Approximate values from a learned model (not first-principles results)

MgCoSnO4 in Imma | ML-r²SCAN | phonon free energy at 100 K: 67.1 meV/atom